1. hexagonal TiTe (P6_3/mmc): ML-r²SCAN, quasi-harmonic to first order mean linear thermal expansion coefficient at 300 K from r2SCAN 13.1 ppm/°C
2. Zr3MnRu4 (P4/mmm), (001) surface: ML-r²SCAN r²SCAN adsorption energy of OOH 1.81 eV